Compound  Theory  Remark  CBO (second layer − the first layer) [eV]
lanthanum aluminate/sodium antimonate heterojunction grown on LaAlO3(001)  an ML model of a dielectric-dependent hybrid+SOC  this method failed a lab check  -2.50
barium titanate/SrZrxTi1−xO3 (x = 0.75) heterojunction grown on Ba0.5Sr0.5TiO3(001)  an ML model of a dielectric-dependent hybrid+SOC  this method failed a lab check  0.95
sodium antimonate/SrHfxSn1−xO3 (x = 0.75) heterojunction grown on CaTiO3(001)  an ML model of a dielectric-dependent hybrid+SOC  this method failed a lab check  3.32
β-Al0.5In0.25Ga1.25O3/β-(AlxGa1−x)2O3 (x = 0.25) heterojunction grown on β-In0.25Ga1.75O3(001)  an ML model of a dielectric-dependent hybrid+SOC  this method failed a lab check  0.13
strontium hafnate/barium stannate heterojunction grown on K0.5Ag0.5NbO3(001)  an ML model of a dielectric-dependent hybrid+SOC  this method failed a lab check  -2.96
SrZrxSn1−xO3 (x = 0.25)/BixY1−xLuO3 (x = 0.5) heterojunction grown on SrZr0.25Sn0.75O3(001)  an ML model of a dielectric-dependent hybrid+SOC  this method failed a lab check  0.59
sodium tantalate/KTaxNb1−xO3 (x = 0.5) heterojunction grown on LaAl0.75Sc0.25O3(001)  an ML model of a dielectric-dependent hybrid+SOC  this method failed a lab check  -0.84
SrZrxGe1−xO3 (x = 0.25)/KxNa1−xNbO3 (x = 0.5) heterojunction grown on SrTiO3(001)  an ML model of a dielectric-dependent hybrid+SOC  this method failed a lab check  -1.65
BiAlO3/NaTaO3 on LSAT(001)  an ML model of a dielectric-dependent hybrid+SOC  this method failed a lab check  0.77
Ba0.5Pb0.5ZrO3/PbSn0.75Ti0.25O3 on NdScO3(001)  an ML model of a dielectric-dependent hybrid+SOC  this method failed a lab check  -0.77
β-(AlxGa1−x)2O3 (x = 0.125)/β-Ga2O3 heterojunction grown on β-Lu0.75In1.25O3(010)  an ML model of a dielectric-dependent hybrid+SOC  this method failed a lab check  -0.23
silver niobate/AgTaxSb1−xO3 (x = 0.25) heterojunction grown on BaZr0.5Sn0.5O3(001)  an ML model of a dielectric-dependent hybrid+SOC  this method failed a lab check  -0.55
K0.5Ag0.5Ta0.5Nb0.5O3/BiGaO3 heterojunction grown on CaZr0.5Ge0.5O3(001)  an ML model of a dielectric-dependent hybrid+SOC  this method failed a lab check  0.91
KNbO3/K0.5Ag0.5Ta0.5Nb0.5O3 on KTaO3(001)  an ML model of a dielectric-dependent hybrid+SOC  this method failed a lab check  0.34
PbZrO3/KTaO3 on KTaO3(001)  an ML model of a dielectric-dependent hybrid+SOC  this method failed a lab check  -0.34
silver niobate/LaAlxY1−xO3 (x = 0.5) heterojunction grown on GdScO3(001)  an ML model of a dielectric-dependent hybrid+SOC  this method failed a lab check  3.61